ML estimates for materials that may not exist

Li<sub>4</sub>Mg<sub>14</sub>Ti<sub>3</sub>Ag<sub>2</sub> (P2/m) by ML-r²SCAN → E<sub>coh</sub> 2.2 eV/atom
SrMg<sub>2</sub>Cu<sub>2</sub> (I4/mmm) by ML-r²SCAN → volume-normalized absorption cross section of a small nanosphere in water (700–1350 nm) 2.9 μm²/μm³
P<sub>13</sub>H<sub>11</sub>I<sub>3</sub>O<sub>2</sub>Se (P-1) by ML-HSE06 → bandgap calculated with spin–orbit coupling (SOC) 2.3 eV
GaAs/Cd0.5625Mg0.4375S on Si(001) by ML-HSE06 + spin-orbit coupling → estimated energy gap of GaAs 1.2 eV
Ti<sub>3</sub>Cu<sub>2</sub>SiRh<sub>10</sub> (Amm2) by ML-r²SCAN → visible light transmission (VLT) through a 10 nm film 11 %
NaV(CN)<sub>3</sub> (P2<sub>1</sub>/c) by ML-r²SCAN → S-wave velocity V<sub>S</sub> 2.8 km s⁻¹
W<sub>12</sub>PtAl<sub>3</sub> (Pmmm) by ML-r²SCAN → ρλ 21 ×10⁻¹⁶ Ω m²
AsB<sub>12</sub>C<sub>2</sub> (Imma) by ML-r²SCAN → F<sub>vib</sub>(200 K) 127 meV per atom
La2Au6SiB (R-3m) by ML-r²SCAN → ε<sub>2</sub> at 0.5 eV excluding the intraband (Drude) term 70
orthorhombic BaPd (010) contact on PbFCl-type LaSF (101), coincidence cell 3 by ML-r2SCAN+rVV10 with HSE06 band edges (remark: this method failed a lab check) → E<sub>F</sub> − E<sub>v</sub> at the interface 2.7 eV
Nb<sub>3</sub>W<sub>2</sub>SiB<sub>2</sub> (Fmm2) by ML-r²SCAN → ε<sub>2</sub> at 0.5 eV excluding the intraband (Drude) term 58
RaVO<sub>3</sub> (P6<sub>3</sub>/mmc) by ML-r²SCAN → S-wave velocity V<sub>S</sub> 2.8 km s⁻¹
SrRh<sub>4</sub>Ge<sub>6</sub> (I-42m) by ML-r²SCAN → solar absorptivity of the opaque material 51 %
Ca<sub>2</sub>ZnRuO<sub>6</sub> (R3) by ML-r²SCAN → bulk modulus 126 GPa
C14 Laves phase YbMg<sub>2</sub> by ML-r²SCAN → F<sub>vib</sub>(100 K) 20 meV per atom
Np<sub>6</sub>TaO<sub>8</sub> (Fm-3m) by ML-r²SCAN → real relative permittivity (n² − k²) at 633 nm 1